## Fm-3m TaN(100) on Pnnm OsAs2(001)
ML-r2SCAN+rVV10 results
remark: this method failed a lab check
work of separation: 2.58 J/m²

## AlN(10-10) [P6_3mc] with an YSe(100) [Fm-3m] overlayer
ML-r2SCAN+rVV10 results
remark: this method failed a lab check
work of separation: 1.31 J/m²